Approximate values: calculated results with some random noise added.

For the binding energy (positive if they attract) (between neutral defects) of a nearest-neighbor $\mathrm{N_{Te}}$–$\mathrm{V_{Zn}}$ pair in zinc telluride (remark: N_Te–v_Zn can rearrange into a lower defect), approximate HSE06 yields 0.92 eV.
Evaluating the unrelaxed work of separation for largely disordered La$_3$Hf on a-Al$_2$O$_3$, interfacial oxygen 4.5 nm⁻² (remark: a learned potential made the glass) with approximate r²SCAN gives about 2.88 J/m².
Approximate HSE06 predicts the binding energy (positive if they attract) (between neutral defects) for a nearest-neighbor $\mathrm{O_{C}}$–$\mathrm{S_{C}}$ pair in cubic carbon (Fd$\bar{3}$m) (remark: O_C–S_C(0) has rearranged away from the named sites) to be about 6.04 eV.
If approximate r²SCAN is used for $\mathrm{V_{O}}$ in cubic scandium oxide, the resulting transition level above valence band (0/-1) is about 4.2 eV.
For aluminum diffusing interstitially in orthorhombic yttrium fluoride (Pnma, charge state +3), the upper bound on the migration barrier (in all three dimensions) at the approximate r²SCAN level of theory is about 2.75 eV.
Modelling a nearest-neighbor $\mathrm{O_{C}}$–$\mathrm{O_{C}}$ pair in 4H-silicon carbide (P6$_3$mc) with approximate HSE06, one finds that the binding energy (positive if they attract) (O_C(+1) + O_C(+1) → O_C–O_C(+2)) is about 1.5 eV.
Next is substitutional C on Ge site 1 (3 Ge and 1 Si neighbors) in the film of the amorphous Ti$_{0.50}$(Si,Ge)0.50/Si$_{0.5}$Ge$_{0.5}$ contact (sample 17), where approximate HSE06 + spin-orbit coupling puts the shift of the electron barrier at -0.1 eV.
If approximate dielectric-dependent hybrid + spin-orbit coupling is used for the sodium tantalate/La$_{0.5}$Bi$_{0.5}$AlO$_3$ heterojunction on a (001) La$_{0.5}$Bi$_{0.5}$AlO$_3$ substrate (remark: this method failed a lab check: barrier for electrons), the resulting electron barrier from the first layer into the second is 0.30 eV.
System: a nearest-neighbor $\mathrm{Si_{C}}$–$\mathrm{F_{i}}$ pair in 4H-silicon carbide (P6$_3$mc); functional: approximate HSE06; transition level above valence band (+3/+1): 0.87 eV.
